Estimates for ideal, clean interfaces

Os(0001) (P63/mmc) on RbTmS2(0001) (R-3m) by estimated r²SCAN+rVV10 (remark: this method failed a lab check: work of separation) -> ideal work of separation 0.4 J m⁻²
I4/mmm Ba2ZrO4(001) on P63/mmc CuAlO2(10-10) by estimated r²SCAN+rVV10 -> ideal work of separation 0.6 J m⁻²
SrO(100) (Fm-3m) on Cu2O(110) (Pn-3m) by estimated r²SCAN+rVV10 -> ideal work of separation 1.6 J m⁻²
V3Si(100) (Pm-3n) on OsSi(110) (P213) by estimated r²SCAN+rVV10 (remark: this method failed a lab check: work of separation) -> ideal work of separation 4.4 J m⁻²
Fm-3m PaN(100) on Pm-3m FeNi3(111) by estimated r²SCAN+rVV10 -> ideal work of separation 3.7 J m⁻²
I-42m V3S(101) on P63/mmc TaS2(0001) by estimated r²SCAN+rVV10 -> ideal work of separation 2.2 J m⁻²
F-43m CuI(110) on Pmn21 Cu2ZnSiS4(010) by estimated r²SCAN+rVV10 -> ideal work of separation 0.5 J m⁻²
Rh(111)/Ta2O5(111) interface by estimated r²SCAN+rVV10 (remark: this method failed a lab check: a work of adhesion's change between two substrates) -> ideal work of separation 1.3 J m⁻²
P-43n Ag3PO4(110) on R3m GeTe(11-20) by estimated r²SCAN+rVV10 -> ideal work of separation 1 J m⁻²
Ru(10-10) (P63/mmc) on Ba2CaWO6(110) (I4/m) by estimated r²SCAN+rVV10 (remark: this method failed a lab check: work of separation) -> ideal work of separation 2.1 J m⁻²
Fm-3m Ag(110) on R-3m LiRhO2(10-14) by estimated r²SCAN+rVV10 (remark: this method failed a lab check: work of separation) -> ideal work of separation 1.5 J m⁻²
Ba2Nb5O9(001) (P4/mmm) on MgGeP2(001) (I-42d) by estimated r²SCAN+rVV10 (remark: this method failed a lab check: work of separation) -> ideal work of separation 1.2 J m⁻²
Co2FeGa(111) (Fm-3m) on ZrO2(111) (Fm-3m) by estimated r²SCAN+rVV10 (remark: this method failed a lab check: work of separation) -> ideal work of separation 1.8 J m⁻²
SrTl(110) (Pm-3m) on V3Si(110) (Pm-3n) by estimated r²SCAN+rVV10 -> ideal work of separation 2.1 J m⁻²
C(0001) (P63/mmc) on Ni3S2(10-11) (R32) by estimated r²SCAN+rVV10 -> ideal work of separation 0.4 J m⁻²
P6/mmm ThNi2(10-10) on P-3m1 SrZn2P2(10-11) by estimated r²SCAN+rVV10 (remark: this method failed a lab check: work of separation) -> ideal work of separation 2.1 J m⁻²
R-3m LiPb(10-11) on Fd-3m TiW(100) [bcc (100)] by estimated r²SCAN+rVV10 -> ideal work of separation 2.4 J m⁻²
Ag2ZnSiO4(010) (Pc) on Bi2O2Te(112) (I4/mmm) by estimated r²SCAN+rVV10 -> ideal work of separation 1.2 J m⁻²
TaB(111) (Cmcm) on Fe3Al(111) (Fm-3m) by estimated r²SCAN+rVV10 -> ideal work of separation 4.5 J m⁻²
V3B4(001) (Immm) on Sr2In2O5(100) (Ima2) by estimated r²SCAN+rVV10 (remark: this method failed a lab check: work of separation) -> ideal work of separation 2.9 J m⁻²
Zn(0001)/Zr-terminated CaZrO3(010) interface by estimated r²SCAN+rVV10 (remark: this method failed a lab check: a work of adhesion's change between two substrates) -> ideal work of separation 0.8 J m⁻²
P-3m1 PtSe2(0001) on P-3m1 SrMg2As2(0001) by estimated r²SCAN+rVV10 (remark: this method failed a lab check: work of separation) -> ideal work of separation 0.5 J m⁻²
P-3m1 Ag2F(01-11) on P4/mbm Mo3B2(100) by estimated r²SCAN+rVV10 -> ideal work of separation 2.6 J m⁻²
Pt(001)/Ca-terminated CaZrO3(010) interface by estimated r²SCAN+rVV10 (remark: this method failed a lab check: a work of adhesion's change between two substrates) -> ideal work of separation 1.6 J m⁻²
P4/mmm NbIr(101) on Fd-3m YNi2(111) by estimated r²SCAN+rVV10 -> ideal work of separation 3.7 J m⁻²
YSi(111) (Cmcm) on Hf3Si2(100) (P4/mbm) by estimated r²SCAN+rVV10 -> ideal work of separation 2.4 J m⁻²
Fd-3m SrPd2(100) on P4/nmm ZrS(001) by estimated r²SCAN+rVV10 -> ideal work of separation 1.4 J m⁻²
P63/mmc Re(10-10) on P63/mmc Ti3AlC2(0001) by estimated r²SCAN+rVV10 -> ideal work of separation 5.4 J m⁻²
Mo3Si(110) (Pm-3n) on Al2TiO5(010) (Cmcm) by estimated r²SCAN+rVV10 (remark: this method failed a lab check: work of separation) -> ideal work of separation 1.8 J m⁻²
Cr3Si(100) (Pm-3n) on BN(0001) (P63/mmc) by estimated r²SCAN+rVV10 (remark: this method failed a lab check: work of separation) -> ideal work of separation 0.6 J m⁻²
YAg(110) (Pm-3m) on CaNb2O6(010) (Pbcn) by estimated r²SCAN+rVV10 (remark: this method failed a lab check: work of separation) -> ideal work of separation 2 J m⁻²
Zn(0001)/Ta3N5(011) interface by estimated r²SCAN+rVV10 (remark: this method failed its lab check) -> ideal work of separation 1 J m⁻²